Crystal & Space group & Case & Functional & Remark & Result \\
\hline
1L-WSi$_{2}$N$_{4}$ supported on TiTe$_{2}$ & - & - & ML-r²SCAN+rVV10 & - & unrelaxed work of separation W$_{sep}$ 0.28 J/m^2 \\
trigonal NaAuIn$_{2}$S$_{4}$ & P$\bar{3}$m1 & - & ML-HSE06 & - & estimated band gap 1.82 eV \\
triclinic KEr$_{2}$CuSe$_{4}$ & P$\bar{1}$ & - & ML-r2SCAN & - & bulk modulus B 47.1 GPa \\
glassy In$_{18}$Ta$_{6}$As$_{15}$Se$_{61}$ & - & - & ML-r2SCAN & a learned potential made the glass & static dielectric constant ε$_{0}$ 16.7 \\
tetragonal Ni$_{5}$WZn$_{2}$ & I$\bar{4}$2m & - & ML-r2SCAN & - & E$_{f}$ -0.10 eV atom⁻¹ \\
BaAlInP2 & I-4m2 & - & ML-r2SCAN & - & shear modulus 24.9 GPa \\
monolayer Bi2Se3 on Pd(111) & - & - & ML-r²SCAN+rVV10 & - & unrelaxed work of separation W$_{sep}$ 1.56 J/m^2 \\
monoclinic Na$_{3}$LiBi$_{4}$O$_{12}$ & P2$_{1}$/m & - & ML-r²SCAN+rVV10 & without LO-TO splitting & highest Γ-point phonon frequency 660 1/cm \\
glassy Ga$_{23}$As$_{18}$Se$_{59}$ & - & - & ML-r²SCAN+D3 & a learned potential made the glass & ΔE$_{f}$ -0.34 eV atom⁻¹ \\
triclinic barium hexafluoroantimonate (BaSb$_{2}$F$_{12}$) & P$\bar{1}$ & hydrogen at an interstitial site, in the growth that favours it most & ML-r²SCAN+rVV10 with HSE06 band edges & further charges may be stable & energy of defect formation with the Fermi level at the gap centre -0.11 eV \\
BaZn2AsPO8 & P2 & - & ML-r²SCAN+U and HSE06 & - & ε$_{∞}$ 2.74 \\
orthorhombic La$_{2}$Al$_{3}$S$_{4}$Br$_{7}$ & Pnma & - & ML-r2SCAN & - & estimated band gap 3.35 eV \\
tetragonal BaHfIr$_{2}$Si$_{6}$ & P4mm & - & ML-r2SCAN & - & shear modulus 66 GPa \\
TlHP2O6 & P-1 & Cl on O's site & ML-HSE06 & further charges may be stable & ε(0/+) − E$_{v}$ 3.47 eV \\
trigonal Pd$_{5}$Bi & P$\bar{3}$m1 & - & ML-r2SCAN & - & bulk modulus B 157 GPa \\
β-In0.25Ga1.75O3/β-Al1.25In0.5Ga0.25O3 on β-AlIn0.25Ga0.75O3(010) & - & - & an ML model of a dielectric-dependent hybrid+SOC & this method failed a lab check & electron barrier from β-In$_{0.25}$Ga$_{1.75}$O$_{3}$ into β-Al$_{1.25}$In$_{0.5}$Ga$_{0.25}$O$_{3}$ 0.64 eV \\
melt-quenched amorphous Fe$_{72}$Al$_{28}$ & - & - & ML-r2SCAN & a learned potential made the glass; the modulus is about 15% above a fully relaxed glass's & elastic modulus (E) 140 GPa \\
junction between In$_{x}$Ga$_{1-x}$P (x = 0.875) and AlAs, strained to GaAs (001) & - & - & ML-HSE06+SOC & this method failed a lab check & electron barrier from In$_{0.875}$Ga$_{0.125}$P into AlAs 0.27 eV \\
triclinic BaGa$_{2}$SiS$_{6}$ & P1 & - & ML-r2SCAN & - & low-frequency dielectric constant 12.6 \\
monoclinic Nb$_{8}$Co$_{2}$Sb$_{2}$TeSe & Pm & - & ML-r2SCAN & without LO-TO splitting & highest Γ-point phonon frequency 298 1/cm \\
melt-quenched amorphous Fe$_{72}$Y$_{22}$Si$_{6}$ & - & - & ML-r2SCAN & a learned potential made the glass & density 6.29 g cm⁻³ \\
triclinic C$_{12}$H$_{10}$Br$_{4}$Hg$_{2}$N$_{4}$ & P$\bar{1}$ & - & ML-HSE06 & - & estimated band gap 2.98 eV \\
BiNbO$_{4}$ (010)/trigonal SiO$_{2}$ (01$\bar{1}$1) heterojunction & - & - & ML-r²SCAN+rVV10 with HSE06 band edges & - & hole barrier from BiNbO$_{4}$ into SiO$_{2}$ 2.12 eV \\
trigonal CaSiTeO$_{6}$ & P$\bar{3}$1c & - & ML-r2SCAN & - & m$_{h}$ 7.4 m0 \\